Approximate values from a learned model for materials that may not exist:

At the ML-r2SCAN with HSE06's shift level, amorphous SiLaBaBON (30.2 at.% Si, 3.4 at.% La, 2.6 at.% Ba, 1.5 at.% B, 46.1 at.% O and 16.2 at.% N) (remark: a learned potential made the glass; this method failed a lab check) shows a predicted Tauc-plot optical bandgap of 5.35 eV.
At the ML-r2SCAN level, the (100) Pd2 Pt1 Tm1 surface (No. 225) shows an E_vac − EF of 4.40 eV.
According to ML-r2SCAN+rVV10, H26 O4 Si22 (No. 44) has a hole effective mass mp* of 2.45 m_e.
At the ML-r2SCAN level, the (11-20) surface of BaPtZnIn (R3m) shows a ΔE_F* (r2SCAN) of -2.22 eV.
According to ML-r2SCAN, Fe and Rh on each other's sites in Fe1 Hf5 Rh4 (No. 123) (charge: 0) has a close anti-site pair energy of -0.09 eV.
At the ML-r2SCAN+D3 level, amorphous Te-Si-Se (27 at.% Si and 27 at.% Se, balance Te) (remark: a learned potential made the glass) shows a form. energy of -0.12 eV/atom.
At the ML-r2SCAN level, Na3ScCr5S9 (P23) shows an electron effective mass m* of 3.0 m_e.
At the ML-r2SCAN level, amorphous scandium magnesium silicon oxide (Mg/(Sc+Mg+Si) = 0.4, Si/(Sc+Mg+Si) = 0.06) (remark: a learned potential made the glass) shows a predicted E_gap (incl. tail states) of 3.93 eV.
According to ML-r2SCAN+rVV10, Al3Sc(111) on Sc2O3(110) (bixbyite structure) (remark: this method failed a lab check) has a work of separation of 1.14 J/m^2.
According to ML-r2SCAN+rVV10, C8H4BrI2OTl (No. 14) has an E_f of -0.03 eV/atom.
According to ML-r2SCAN, Ga1 Hf4 N2 (No. 194) has a bulk modulus B of 180 GPa.
According to ML-r2SCAN, the (11-20) Co6 Hf1 P4 surface (No. 187) has a surface energy γ of 2.06 J/m^2.